| formula | space group | functional | result |
|---|---|---|---|
| La2Ta2O5Se2 | I4/mmm | ML-r²SCAN | plasma frequency 2.72 eV |
| Sc6Co3AgAs6Se2 | P-6m2 | ML-r²SCAN | plasma frequency 1.81 eV |
| YMgIn2Ag3 | P6_3/mmc, #194 | ML-r²SCAN | plasma frequency 4.95 eV |
| Ba7Au16 | P-6m2, #187 | ML-r²SCAN | plasma frequency 3.19 eV |
| Sc11Si10 | I4/mmm, #139 | ML-r²SCAN | plasma frequency 1.58 eV |
| LiGa6Ag2Se12 | R-3, #148 | ML-r2SCAN+rVV10 | plasma frequency 1.46 eV |
| PdTi39N40 | Cm, #8 | ML-r²SCAN | Drude plasma frequency calculated with r2SCAN 2.92 eV |
| Y2AgCd | Fm-3m | ML-r2SCAN, from the Fermi surface | directionally averaged Drude plasma energy 4.37 eV |
| γ-brass Ir2Zn11 | - | ML-r²SCAN | plasma frequency 3.98 eV |
| Hf19ZrGaGe3C | I-42m, #121 | ML-r²SCAN | plasma frequency 1.81 eV |
| V6CrRh | Cmmm, #65 | ML-r²SCAN | plasma frequency 4.82 eV |
| LuMn4Al8 | I4/mmm, #139 | ML-r²SCAN | plasma frequency 2.78 eV |
| Ti2Co2IrPtZn2 | P-4m2, #115 | ML-r²SCAN | plasma frequency 3.28 eV |
| RhIr2Ga6 | P-3m1, #164 | ML-r²SCAN | plasma frequency 6.10 eV |
| AlRe2Ni3Pt3Rh2 | R3m | ML-r²SCAN | plasma frequency 3.26 eV |
| Y3Se2 | R-3m | ML-r2SCAN, from the Fermi surface | directionally averaged Drude plasma energy 2.39 eV |
| Ta3In26Ga9Ni2 | P-4m2 | ML-r²SCAN | plasma frequency 3.29 eV |
| BaCu2ZnIn | I-4m2, #119 | ML-r²SCAN | plasma frequency 4.89 eV |
| Mg7V3Cu5 | P-6m2, #187 | ML-r²SCAN | plasma frequency 2.80 eV |
| Ge2Se3 | P-3m1, #164 | ML-r²SCAN | plasma frequency 3.36 eV |
| Ca3Al2Au4 | C2/m, #12 | ML-r²SCAN | plasma frequency 4.26 eV |
| ZrFeNiAl | F-43m, #216 | ML-r²SCAN | plasma frequency 3.45 eV |
| ScPd4 | P4/mmm | ML-r²SCAN | plasma frequency 4.42 eV |
| Y40Ga15Te20P2Se3 | I4_122, #98 | ML-r2SCAN+rVV10 | plasma frequency 1.55 eV |
| Sc6C2NSb2 | C2/m, #12 | ML-r²SCAN | plasma frequency 2.58 eV |
| Zr8C3N4 | Imm2 | ML-r²SCAN | Drude plasma frequency calculated with r2SCAN 3.72 eV |
| Mg3Ta2Al10Mo | C2, #5 | ML-r²SCAN | plasma frequency 2.78 eV |
| Y7Mn21Nb14Ge8 | R-3m, #166 | ML-r²SCAN | plasma frequency 1.40 eV |
| Y3Ni7Pd2 | R-3m, #166 | ML-r²SCAN | plasma frequency 2.72 eV |
| WRh5Zn4 | P4/mmm, #123 | ML-r²SCAN | plasma frequency 5.38 eV |
| BaSnGePt | R3m | ML-r²SCAN | plasma frequency 4.10 eV |
| La5Sn4Ga | I4/m, #87 | ML-r2SCAN+rVV10 | plasma frequency 2.13 eV |